These notes report only estimates from a machine-learned model of what the named methods would give, not calculations or measurements. Some random noise has been added.

For the Au$_{Ga}$–Sc$_{i}$ complex in alpha-GaN, the estimated HSE pairing energy (neutral pair from neutral constituents, energy released on pairing) is 5.3 eV.
Density functional theory with estimated HSE puts the binding energy (neutral pair from neutral constituents, energy released on pairing) for an Ag_i-Mn_i pair in diamond (C) at about 3.71 eV.
Estimated HSE puts the Eb for neutral defects (positive if bound) for B on Sn's site next to Br on O's site in alpha-SnO (P4/nmm) at about 1.6 eV.
Estimated HSE binding energy for neutral defects (> 0 is attractive) for a Sn substitutional on Ge complexed with a Ca substitutional on Ge in rutile GeO<sub>2</sub>: 0.1 eV.
Result for the Zr(i)-Mo(Ge) associate in rutile GeO2 (P42/mnm), estimated HSE level, E_b (positive means attraction) for neutral defects: 2.15 eV.
